A fitted model's guesses

We ran ML-HSE06 on the point defect Vac_O in CsK₂Ho(PO₄)₂ (P3̄m1, No. 164) (remark: further charges may be stable; 4f levels left out) and found that its donor level (+/0) above Ev is 2.5 eV.
We ran ML-HSE06 on the point defect P_F in BaMgPF (P4/nmm, No. 129) (remark: further charges may be stable) and found that its donor level (+/0) above Ev is 0.9 eV.